{"formula": "filled skutterudite SrPt4Ge12", "xc": "ML-DFT-r2SCAN", "bulk resistivity at room temperature [μΩ-cm]": 90}
{"formula": "Pt3B", "sg": "Pnma", "xc": "ML-DFT-r2SCAN", "bulk resistivity at room temperature [μΩ-cm]": 22.3}
{"formula": "Ti4AlC2", "sg": "No. 63", "xc": "ML-DFT-r2SCAN", "bulk resistivity at room temperature [μΩ-cm]": 30.4}
{"formula": "Cr4SbSe8", "sg": "Cm", "xc": "ML-DFT-r2SCAN", "bulk resistivity at room temperature [μΩ-cm]": 158}
{"formula": "SrCu4Au", "sg": "No. 187", "xc": "ML-DFT-r2SCAN", "bulk resistivity at room temperature [μΩ-cm]": 9.9}
{"formula": "YLu3Re2Ni6", "sg": "No. 13", "xc": "ML-DFT-r2SCAN", "bulk resistivity at room temperature [μΩ-cm]": 54}
{"formula": "Ga6ON2", "sg": "No. 162", "xc": "ML-DFT-r2SCAN", "bulk resistivity at room temperature [μΩ-cm]": 31.6}
{"formula": "Ti2Se2S", "sg": "No. 166", "xc": "ML-DFT-r2SCAN", "bulk resistivity at room temperature [μΩ-cm]": 94}
{"formula": "Zn2Ga5", "sg": "Imm2", "xc": "ML-DFT-PBEsol", "bulk resistivity at room temperature [μΩ-cm]": 11.8}
{"formula": "CaYBe12AgRh3", "sg": "No. 191", "xc": "ML-DFT-r2SCAN", "bulk resistivity at room temperature [μΩ-cm]": 19.3}
{"formula": "Cu2ZrSn", "sg": "No. 225", "xc": "ML-DFT-r2SCAN", "bulk resistivity at room temperature [μΩ-cm]": 27.1}
{"formula": "Sr2Pd6N", "sg": "No. 225", "xc": "ML-DFT-r2SCAN", "bulk resistivity at room temperature [μΩ-cm]": 35.8}
{"formula": "Sc8Te", "sg": "No. 139", "xc": "ML-DFT-r2SCAN", "bulk resistivity at room temperature [μΩ-cm]": 116}
{"formula": "Mg4Co7P6", "sg": "No. 229", "xc": "ML-DFT-r2SCAN", "bulk resistivity at room temperature [μΩ-cm]": 58}
{"formula": "YMg4Ag5", "sg": "No. 13", "xc": "ML-DFT-r2SCAN", "bulk resistivity at room temperature [μΩ-cm]": 12.4}
{"formula": "Co2PdO4", "sg": "Fd-3m", "xc": "ML-DFT-r2SCAN", "bulk resistivity at room temperature [μΩ-cm]": 38.5}
{"formula": "Hf2VTe2", "sg": "No. 139", "xc": "ML-PBEsol with spin–orbit coupling", "bulk resistivity at room temperature [μΩ-cm]": 46.3}
{"formula": "Sc3Be5B4W2C5", "sg": "No. 164", "xc": "ML-DFT-r2SCAN", "bulk resistivity at room temperature [μΩ-cm]": 29.5}
{"formula": "Ca8HfNp4Ti3N16", "sg": "P4/nmm", "xc": "ML-DFT-r2SCAN", "bulk resistivity at room temperature [μΩ-cm]": 89}
{"formula": "NiPt", "sg": "No. 221", "xc": "ML-DFT-r2SCAN", "bulk resistivity at room temperature [μΩ-cm]": 5.3}
{"formula": "Ag3As2O6", "sg": "No. 193", "xc": "ML-DFT-PBEsol", "bulk resistivity at room temperature [μΩ-cm]": 45.6}
{"formula": "Rb7AuTe", "sg": "No. 187", "xc": "ML-DFT-r2SCAN", "bulk resistivity at room temperature [μΩ-cm]": 21.6}
{"formula": "LaB2", "sg": "No. 141", "xc": "ML-DFT-r2SCAN", "bulk resistivity at room temperature [μΩ-cm]": 47}
{"formula": "LaMg2ScIr2", "sg": "No. 99", "xc": "ML-DFT-r2SCAN", "bulk resistivity at room temperature [μΩ-cm]": 28.9}
{"formula": "RuZn", "sg": "No. 221", "xc": "ML-DFT-r2SCAN", "bulk resistivity at room temperature [μΩ-cm]": 15.8}
{"formula": "Ti4Be2C5", "sg": "No. 164", "xc": "ML-DFT-r2SCAN", "bulk resistivity at room temperature [μΩ-cm]": 12.1}
{"formula": "Mg3Ni2Mn", "sg": "No. 227", "xc": "ML-DFT-r2SCAN", "bulk resistivity at room temperature [μΩ-cm]": 19.6}
{"formula": "MgBe3Ga3", "sg": "R3m", "xc": "ML-DFT-r2SCAN", "bulk resistivity at room temperature [μΩ-cm]": 11.7}
{"formula": "SmRhGe3", "sg": "No. 107", "xc": "ML-PBEsol with spin–orbit coupling", "bulk resistivity at room temperature [μΩ-cm]": 28.3}
{"formula": "SmScSi", "sg": "No. 8", "xc": "ML-DFT-PBEsol", "bulk resistivity at room temperature [μΩ-cm]": 123}
{"formula": "Cu6Zn3Ga2", "sg": "No. 12", "xc": "ML-DFT-r2SCAN", "bulk resistivity at room temperature [μΩ-cm]": 8.1}
{"formula": "CoPdSb6", "sg": "C2/m", "xc": "ML-DFT-PBEsol", "bulk resistivity at room temperature [μΩ-cm]": 61}